Calculated results with some random noise added

- alpha-quartz SiO2, Al_Si-Mg_Si complex: approximate HSE06 (remark: the host may rearrange around Al_Si–Mg_Si(+2); the host may rearrange around Al_Si–Mg_Si(+1)) location of ε(+2/+1) above the valence band edge 0.77 eV
- monoclinic HfO2 (P21/c), interstitial O atom adjacent to the Ti_Hf substitutional defect: approximate HSE06 thermodynamic -2/-3 level above the valence band 3.73 eV
- alpha-GaN, nearest-neighbour configuration of the Mg_Ga substitutional defect and the Zn-on-Ga substitution: approximate HSE06 transition level above valence band (0/-1) 0.01 eV
- monoclinic ZrO2 (P21/c), Ta_Zr-O_i complex: approximate HSE06 (remark: Ta_Zr–O_i(+1) is lower with its parts further apart) +1/-1 level relative to the VBM 2.05 eV
- wurtzite AlN (P63mc), Si atom occupying an Al site beside a C_N substitution: approximate HSE06 +1/0 charge-state transition energy above the VBM 0.63 eV
- α-Al2O3, Mg_Al-Y_Al pair: approximate HSE06 transition level above valence band (0/-1) 0.88 eV
- HfZrO4 (Pc), Si_Hf-Si_Hf pair, an ordered alloy: approximate HSE06 (remark: some electrons of Si_Hf–Si_Hf(-2) may be the host's own) transition level above valence band (0/-2) 5.05 eV
- bixbyite In2O3 (Ia-3), Al_In-N_O complex: approximate HSE06 E(0/-1) − E_VBM 2.39 eV
- crystalline InGaZnO4, with Ga and Zn ordered in rows, nearest-neighbour pair of one F atom in place of a host O atom and one N atom in place of a host O atom: approximate HSE06 +3/+1 level, VBM-referenced 0.36 eV
- zinc-blende GaAs (F-43m), Si-on-As substitution as a nearest neighbour of the In-on-Ga substitution: approximate HSE06 (remark: In_Ga–Si_As(0) may not be converged) 0/-1 level, VBM-referenced 0.33 eV
- 4H-SiC, Sc replacing a Si atom next to a C atom at an interstitial site: approximate HSE06 (remark: Sc_Si–C_i(+3) can rearrange into a lower defect; Sc_Si–C_i(+3) may not be converged) +3/+1 level, VBM-referenced -0.23 eV
- diamond, germanium at a carbon site next to a magnesium atom occupying a carbon site: approximate HSE06 ε(+1/0) referenced to the valence band edge 0.45 eV
- diamond cubic Si, Au on Si's site next to interstitial O: approximate HSE06 +1/0 level relative to the VBM 0.6 eV
- anatase (TiO2), magnesium on the titanium site: approximate HSE06 (remark: the host may rearrange around Mg_Ti(+2); the host may rearrange around Mg_Ti(+1)) +2/+1 charge-state transition energy above the VBM 0.41 eV
- MgO (Fm-3m), Li_Mg-Na_Mg pair: approximate HSE06 E(-1/-2) − E_VBM 0.84 eV
- tetragonal SrTiO3, V_O defect as a nearest neighbour of Mg substituting for Ti: approximate HSE06 (remark: sensitive to the host's soft mode; the perfect host can distort, which the reference lacks; the host may rearrange around Mg_Ti–v_O(+2)) transition level for +2/0 relative to the VBM 0.9 eV
- β-Ga2O3, Li at a Ga site: approximate HSE06 thermodynamic -1/-2 level above the valence band 1.65 eV
- alpha-quartz GeO2 (P3121), Al_Ge-Si_Ge complex: approximate HSE06 0/-1 ionization level above the VBM 1.11 eV
- β-Si3N4, O interstitial beside an Al atom occupying a Si site: approximate HSE06 energy of the +1/0 transition above the valence band top -0.5 eV
- rutile SnO2, vacant Sn site beside F at an O site: approximate HSE06 (remark: F_O–v_Sn can rearrange into a lower defect) -2/-3 thermodynamic level (from VBM) 2.44 eV
- cubic Sc2O3 (Ia-3), first-neighbour pair formed by the F_O substitutional defect and Zr occupying one Sc site: approximate HSE06 transition level above valence band (+1/0) 4.93 eV
- hafnon, HfSiO4, single P atom replacing Si and P at a site normally held by Si side by side: approximate HSE06 transition level for 0/-2 relative to the VBM 6.11 eV
- cubic Y2O3 (Ia-3), F_O-V_Y pair: approximate HSE06 (remark: at or just beyond a band edge in HSE06) transition level above valence band (-2/-4) 6.47 eV
- B3 AlAs, Si on Al's site: approximate HSE06 (remark: at or just beyond a band edge in HSE06) transition level above valence band (+1/-1) 2.39 eV
- h-BN, substitutional C on the N site and the C-on-N substitution on neighbouring sites: approximate HSE06 E(+1/0) − E_VBM -0.06 eV